Crystal  Symmetry  Theory  Phonon-limited resistivity at 300 K [μΩ cm]
TaTiMn4Pd9  C2/m  ML-PBEsol with spin–orbit coupling  40.4
HoPd3B2  P6/mmm  ML-r²SCAN  41.9